These calculated values have been blurred a little, so none is exact.

The approximate HSE06 + spin-orbit coupling result for the band offset VBM(first layer) − VBM(second layer) of the zinc telluride/Hg0.5Cd0.375Mg0.125S0.5625Te0.4375 heterojunction on ZnTe(001) is 0.2 eV.
The band offset VBM(first layer) − VBM(second layer) obtained with approximate HSE06 + spin-orbit coupling for the AlSb0.6875P0.3125/aluminum antimonide heterojunction on InAs(001) is about -0.06 eV.
If you need the band offset VBM(first layer) − VBM(second layer) for the Al0.875Ga0.125As0.8125P0.1875/gallium arsenide heterojunction on GaAs(001), approximate HSE06 + spin-orbit coupling gives -0.55 eV.
Q: What is the approximate HSE06 + spin-orbit coupling band offset VBM(first layer) − VBM(second layer) for the Al0.625Ga0.375As0.0625Sb0.9375/gallium antimonide heterojunction on GaSb(001)? A: about -0.6 eV.
The approximate HSE06 + spin-orbit coupling band offset VBM(first layer) − VBM(second layer) for Si0.96875Sn0.03125/Si0.4375Ge0.5625 on Si(001) is -0.36 eV.
As for In0.125Al0.1875Ga0.6875As/In0.25Ga0.75P on GaAs(001), the band offset VBM(first layer) − VBM(second layer) with approximate HSE06 + spin-orbit coupling comes out at 0.18 eV.
Q: What is the approximate HSE06 + spin-orbit coupling band offset VBM(first layer) − VBM(second layer) for the Ga0.3125Al0.6875As/AlP0.5As0.5 heterojunction on GaAs(001)? A: about 0.42 eV.
This section concerns the germanium/Ge0.78125Si0.21875 heterojunction on Ge(001), whose band offset VBM(first layer) − VBM(second layer) in approximate HSE06 + spin-orbit coupling is 0.2 eV.
If approximate HSE06 + spin-orbit coupling is used for the Ga0.25Al0.75N/Ga0.125Al0.875N heterojunction on AlN(10−10) (remark: this method failed a lab check: barrier for holes), the resulting band offset VBM(first layer) − VBM(second layer) is about 0.05 eV.
[approximate HSE06 + spin-orbit coupling] The band offset VBM(first layer) − VBM(second layer) for the gallium antimonide/GaSb0.875As0.125 heterojunction on GaSb(001) is about 0.08 eV.
With exchange and correlation described by approximate HSE06 + spin-orbit coupling, the band offset VBM(first layer) − VBM(second layer) for the Ga0.25In0.75Sb/Al0.0625In0.9375Sb heterojunction on In0.9375Al0.0625Sb(001) (remark: a layer has next to no gap) is about 0.1 eV.
Applied to the gallium phosphide/GaP0.1875As0.8125 heterojunction on GaP(001), approximate HSE06 + spin-orbit coupling gives the band offset VBM(first layer) − VBM(second layer) as about -0.55 eV.
The approximate HSE06 + spin-orbit coupling band offset VBM(first layer) − VBM(second layer) for the aluminum arsenide/ZnTe0.3125S0.6875 heterojunction on GaAs(110) is about 0.26 eV.
